Predictions of a model fitted to DFT

Calculations on Pb(001) on BaWO4(001) (scheelite structure) with ML-r2SCAN+rVV10 (remark: this method failed a lab check) yield a work of interfacial separation per unit area of 0.3 J m⁻². With ML-r2SCAN+rVV10, we obtain for amorphous Al30Ti30Te22Si18 oxide (remark: a learned potential made the glass) an E-modulus of 82 GPa. With ML-r2SCAN, we obtain for a PdCu/3C-SiC (001) Schottky junction an energy per unit interface area of 0.7 J m⁻². With ML-r2SCAN, we obtain for Ca4Mn2Nb5Fe2CuSi8 (Amm2) an ωp of 1.5 eV. With ML-r2SCAN+rVV10, we obtain for amorphous Zr59Pt41 oxynitride with 41% N (remark: a learned potential made the glass) an energy of formation from the elements of -2.3 eV/atom. With ML-r2SCAN+rVV10, we obtain for HfTl₂H₁₁C₁₂ClO₅ (P1̄, No. 2) a hole mass of 6 m_e. With ML-r2SCAN+rVV10, we obtain for Ac(NO₃)(OH)₂ (P2₁, No. 4) a hole mass of 8 m_e. With ML-HSE06, we obtain for CoBO₃ (C2/c, No. 15) a predicted Eg of 3.5 eV.